These calculated values have been blurred a little, so none is exact

formula  symmetry  case  functional  remark  result
zinc-blende GaP  -  Te_P-Te_P pair  approximate HSE06  -  binding energy of the complex formed via Te_P(+1) + Te_P(+1) → Te_P–Te_P(+2) -0.47 eV
HfO2  P21/c  migration of interstitial La, monoclinic, charge +3  approximate r2SCAN  In r2SCAN a form with the displaced host atom further from the guest, or the host further rearranged, lies up to 0.1 eV below the lowest compact form  migration barrier (along [1 1 0]) 1.82 eV
4H-SiC  P63mc  complex of Be in place of one Si atom and a Mg atom occupying a Si site  approximate HSE06  at or just beyond a band edge in HSE06  (+1/0) level measured from the valence band maximum -0.5 eV
silicon  -  single O interstitial paired with the Se-on-Si substitution at nearest-neighbour distance  approximate HSE06  -  binding energy of the complex formed via Se_Si(0) + O_i(0) → Se_Si–O_i(0) 0.17 eV
cassiterite (SnO2)  -  N on O's site next to N on O's site  approximate HSE06  -  transition level below conduction band (+2/0) 1.06 eV
AlN  P63mc  interstitially diffusing Sb, q = -1, wurtzite  approximate HSE06  r2SCAN's barrier changed by +0.52 eV from the smaller supercell to the larger, so it may not be converged in the cell's size  migration barrier (within the (0 0 1) plane) 2.51 eV
alpha-Al2O3  R-3c  Ge replacing an Al atom beside C at an Al site  approximate HSE06  -  +1/0 thermodynamic level (from VBM) 4.75 eV
hexagonal La2O3  P-3m1  O atom at an interstitial site beside interstitial H  approximate HSE06  the host may rearrange around H_i–O_i(-3); H_i–O_i(-3) may not be converged  transition level above valence band (-1/-3) 3.91 eV
quartz-type GeO2  -  F atom occupying an O site next to F on the O site  approximate HSE06  -  charge transition level (+2/0) below the conduction band minimum 2.61 eV
ZnTe  -  +2 state of Mn in interstitial configuration, zinc-blende, unpaired electrons: 5  approximate r2SCAN  -  activation energy for migration (in all three dimensions) 0.05 eV
TiO2  I41/amd  Ag_int in charge state +2, anatase, unpaired electrons: 1  approximate r2SCAN  -  hopping barrier for long-range diffusion (in all three dimensions) 0.86 eV
α-quartz SiO2  -  Ge_Si-S_O complex  approximate HSE06  the host may rearrange around Ge_Si–S_O(-2)  energy of the -1/-2 transition above the valence band top 6.31 eV